Estimates for ideal, clean interfaces

When the BaHCl(001)/BiOF(001) interface is calculated with estimated r²SCAN+rVV10, the work of separation is 0.31 J m⁻².
We ran estimated r²SCAN+rVV10 on the BiF3(010)/monoclinic HfO2(11-1) interface and found that its work of separation is 1.37 J m⁻².
We ran estimated r²SCAN+rVV10 on the Ga(111)/PtGe(001) interface and found that its work of separation is 1.87 J m⁻².
When the AcH2(110)/Ta3Al2C(110) interface is calculated with estimated r²SCAN+rVV10, the work of separation is 1.97 J m⁻².